Learned estimates of DFT results for possibly hypothetical materials (not first-principles results).

hexagonal calcia (CaO) in P63mc, no. 186, F at the O position, in the growth that favours it most | ML-r2SCAN with HSE06 band edges (remark: further charges may be stable) | midgap formation energy: -1.09 eV
melt-quenched amorphous silicon-antimony-tellurium-sulfur (4 at.% Si, 63 at.% Sb, 9 at.% Te and 24 at.% S) | ML-r2SCAN with HSE06's shift (remark: a learned potential made the glass; this method failed a lab check) | predicted band gap energy by the Tauc method: 0.40 eV
rhombohedral Sb5Zr2N6F2(0001) surface in R-3m, no. 166 | ML-r2SCAN+rVV10 | work function φ: 4.43 eV
ZrO2 in P42/nmc, N on O's site, in the growth that favours it most | ML-r2SCAN with HSE06 band edges (remark: further charges may be stable) | midgap formation energy: 1.41 eV
Pb(111)/Mg2SiO4(100) stack | ML-r2SCAN+rVV10 with HSE06 band edges | Ec − EF at the interface: 3.43 eV
melt-quenched amorphous Ti-Y-Mg-O (cation ratio Ti:Y:Mg = 68:17:15) | ML-r2SCAN+rVV10 (remark: a learned potential made the glass) | energy of formation: -3.40 eV atom⁻¹
tetragonal NaHfO2F(201) surface in P4/mmm, no. 123 | ML-r2SCAN+rVV10 | specific surface energy: 1.11 J/m2
hexagonal Pr3NiAlO7 in P63, no. 173 | ML-r2SCAN and HSE06 | high-frequency dielectric constant ε∞: 3.95
orthorhombic Ba3MgTl(010) surface in Pmc21, no. 26 | ML-r2SCAN meta-GGA | work function φ: 2.33 eV
hexagonal Nb4C3S in P63/mmc, no. 194, neutral vacancy on the Nb sublattice, Nb-rich | ML-r2SCAN meta-GGA | formation energy E_f: 2.36 eV
amorphous B78Y22 oxide | ML-r2SCAN+rVV10 (remark: a learned potential made the glass) | tensile modulus: 66 GPa
Ba4GeTe5 in I4 | ML-r2SCAN and r2SCAN+rVV10 | high-frequency dielectric constant ε∞: 6.57
tetragonal CuAgZrGa2 in I-4m2, no. 119 | ML-r2SCAN meta-GGA | G: 51 GPa
melt-quenched amorphous Si-Al-Ti-O (cation ratio Si:Al:Ti = 69:25:6) | ML-r2SCAN meta-GGA (remark: a learned potential made the glass) | ΔEf: -2.96 eV atom⁻¹
crystalline NbRe on amorphous HfO2 | ML-r2SCAN meta-GGA (remark: a learned potential made the glass; this method failed a lab check) | effective work function of the metal on the dielectric: 3.98 eV
hexagonal SrRhSb(0001) surface in P-6m2, no. 187 | ML-r2SCAN+rVV10 | work function φ: 1.80 eV
orthorhombic NiTlS3 in Pnma, no. 62 | ML-r2SCAN+U | predicted bandgap: 0.00 eV
Nb2B3(010)/Sr3SiO(100) stack | ML-r2SCAN+rVV10 with HSE06 band edges (remark: this method failed a lab check) | Ec − EF at the interface: 0.49 eV
rhombohedral La6Ir3Pt in R3, no. 146 | ML-r2SCAN meta-GGA | plasma energy ħω_p: 2.05 eV
melt-quenched amorphous germanium-tellurium-sulfur (40 at.% Ge, 41 at.% Te and 19 at.% S) | an ML model of a learned potential | ρ_mass: 4.71 g/cm^3
Nb(110)/SrMoO4(001) stack | ML-r2SCAN+rVV10 with HSE06 band edges | Ec − EF at the interface: 0.68 eV
amorphous titanium-nickel-zinc (66 at.% Ti, 22 at.% Ni and 12 at.% Zn) | ML-r2SCAN meta-GGA (remark: a learned potential made the glass) | energy of formation: -0.13 eV atom⁻¹
hexagonal NaTaTe2 in P63/mmc, no. 194, I at the Te position, in the growth that favours it most | ML-r2SCAN+rVV10 with HSE06 band edges (remark: further charges may be stable) | midgap formation energy: 1.55 eV
YB12 on diamond(110) | ML-r2SCAN with HSE06 band edges (remark: this method failed a lab check) | Ec − EF at the interface: 4.49 eV